Surrogate-model predictions

At the ML-r²SCAN+rVV10 level, γ-Ni(100)/cubic VH2(110) shows a work of separation of 3.91 J m-2.
At the ML-r²SCAN+rVV10 level, bct In(101)/orthorhombic SiS2(010) (remark: this method failed a lab check: work of separation) shows a work of separation of 0.21 J m-2.
At the ML-r²SCAN+rVV10 level, hexagonal FeSn(10-10)/hexagonal Ti(0001) shows a work of separation of 3.61 J m-2.
According to ML-r²SCAN+rVV10, Fm-3m TbAs(100) on P63/mmc Re(10-10) has a work of separation of 2.67 J m-2.